# Output of a DFT surrogate for known or invented materials (not first-principles results)

formula  symmetry  system  functional  result
monoclinic SnCdAg₂SeTe₃  Pc, #7  (0 1 0) face  ML-r2SCAN  γ_surf 0.2 J m-2
triclinic Ca₈H₁₁ClCuN₂O₃S  P-1, #2  -  ML-r2SCAN+rVV10  effective mass of electrons 5 m_e